Estimated by a model fitted to DFT

| Crystal | Symmetry | System | Method | Rate-limiting migration barrier [eV] |
|---|---|---|---|---|
| HfO2 | Pca21 | mobile interstitial Mn in charge state +2, polar orthorhombic | ML-predicted HSE06 | 2.84 |